Estimates for ideal, clean interfaces

P42/nmc Nb4O5(100) on Fm-3m CaF2(110)
functional: ML-r2SCAN+rVV10
remark: this method failed a lab check: work of separation
interfacial work of separation: 1.3 J/m2

orthorhombic Ag₃Sn(001)/hexagonal MoSe₂(0001) interface
functional: ML-r2SCAN+rVV10
remark: this method failed a lab check: work of separation
interfacial work of separation: 0.5 J/m2

hexagonal Mg(0001)/rhombohedral NdAlO₃(0001) interface
functional: ML-r2SCAN+rVV10
remark: this method failed a lab check: work of separation
interfacial work of separation: 0.9 J/m2

cubic HoTl(111)/hexagonal HfB₂(0001) interface
functional: ML-r2SCAN+rVV10
interfacial work of separation: 3.8 J/m2